A fitted model's guesses for known or invented materials (not calculations)

[ML-DFT-r2SCAN] (311)-oriented Pd2TlPb3 surface (space group Fmm2, #42): E_vac − EF = 3.94 eV
[ML-DFT-PBEsol] Dy2Mg4Cr6Te4Pt3 (space group R32, #155) (remark: 4f levels left out): predicted band gap = 0.00 eV